Estimates from a network trained on simulations for materials that may not exist (not simulated directly).

interface of InxGa1−xSb (x = 0.25) with AlAs1−xSbx (x = 0.6875), pseudomorphic on InP(001) by ML-HSE06 + spin-orbit coupling (remark: this method failed a lab check) => barrier height for electrons going from In0.25Ga0.75Sb to AlAs0.3125Sb0.6875 0.13 eV
Cr28Sc3Ti (112) surface (No. 100) by ML-r2SCAN => E_surf 2.16 J m-2